Estimated by a model fitted to DFT

At the estimated r2SCAN+rVV10 level, a bcc K(111)/tetragonal TaP(103) stack shows an ideal work of separation of 1.14 J m⁻².

According to estimated r2SCAN+rVV10, a rhombohedral InF3(01-12)/cubic SrCl2(111) stack has an ideal work of separation of 0.8 J m⁻².

At the estimated r2SCAN+rVV10 level, a hcp Os(0001)/rhombohedral ScBO3(10-14) stack (remark: this method failed a lab check: work of separation) shows an ideal work of separation of 1.13 J m⁻².

According to estimated r2SCAN+rVV10, a spinel MgSc2S4(110)/tetragonal Si3Ge(112) [diamond structure (110)] stack has an ideal work of separation of 1.27 J m⁻².

At the estimated r2SCAN+rVV10 level, I41/amd LuVO4(100) on Fm-3m HfO2(111) shows an ideal work of separation of 1.3 J m⁻².

According to estimated r2SCAN+rVV10, a cubic LiZn(111)/monoclinic HfZrO4(001) [ferroelectric hafnia (100)] stack (remark: this method failed a lab check: work of separation) has an ideal work of separation of 1.24 J m⁻².

At the estimated r2SCAN+rVV10 level, Pnnm Pd2B(101) on P63/mmc Re(10-11) shows an ideal work of separation of 4.72 J m⁻².

At the estimated r2SCAN+rVV10 level, a hexagonal Zr(0001)/cubic Nb3Ge(110) stack shows an ideal work of separation of 3.88 J m⁻².

According to estimated r2SCAN+rVV10, an orthorhombic ScGe(001)/fcc Ac(111) stack has an ideal work of separation of 1.86 J m⁻².

According to estimated r2SCAN+rVV10, Os(0001) in contact with TiSi-terminated Ti5Si3(0001) (remark: this method has passed no lab check, and failed one on pairs that react) has an ideal work of separation of 5.28 J m⁻².

At the estimated r2SCAN+rVV10 level, Pm-3m Ti3InN(100) on Pm-3m ZrRu(100) shows an ideal work of separation of 4.41 J m⁻².

At the estimated r2SCAN+rVV10 level, a cubic SnF3(110)/cubic Mg2Sn(110) stack shows an ideal work of separation of 1.84 J m⁻².

At the estimated r2SCAN+rVV10 level, a hexagonal Co(0001)/cubic SnF3(110) stack (remark: this method failed a lab check: work of separation) shows an ideal work of separation of 1.03 J m⁻².

According to estimated r2SCAN+rVV10, a rhombohedral Ni3Se2(01-12)/tetragonal WSi2(001) stack has an ideal work of separation of 1.21 J m⁻².

At the estimated r2SCAN+rVV10 level, a cubic SrTl(111)/orthorhombic MgGeN2(010) stack (remark: this method failed a lab check: work of separation) shows an ideal work of separation of 1.37 J m⁻².

At the estimated r2SCAN+rVV10 level, a tetragonal TaAs(001)/zinc-blende ZnTe(110) stack (remark: this method failed a lab check: work of separation) shows an ideal work of separation of 2 J m⁻².

According to estimated r2SCAN+rVV10, an orthorhombic Ru5Si3(010)/orthorhombic SrCO3(101) stack (remark: this method failed a lab check: work of separation) has an ideal work of separation of 0.72 J m⁻².

According to estimated r2SCAN+rVV10, P63/mmc Tm(0001) on R-3 Mo3Te4(10-11) has an ideal work of separation of 2.49 J m⁻².

According to estimated r2SCAN+rVV10, a cubic AlAs(100)/cubic RbF(100) stack has an ideal work of separation of 0.91 J m⁻².

At the estimated r2SCAN+rVV10 level, a C15 PrMg2(110)/bcc Na(100) stack shows an ideal work of separation of 0.84 J m⁻².

At the estimated r2SCAN+rVV10 level, a monoclinic MgWO4(010)/cubic BAs(100) stack shows an ideal work of separation of 0.98 J m⁻².

According to estimated r2SCAN+rVV10, P63/mmc Zr(10-10) on I-42d ZnSiAs2(110) (remark: this method failed a lab check: work of separation) has an ideal work of separation of 2.94 J m⁻².

According to estimated r2SCAN+rVV10, an AuCu3-type TmIn3(100)/tetragonal TiAl(001) stack has an ideal work of separation of 3.43 J m⁻².

At the estimated r2SCAN+rVV10 level, Ni(001) in contact with HfC(001) (remark: this method has passed no lab check, and failed one on pairs that react) shows an ideal work of separation of 3.25 J m⁻².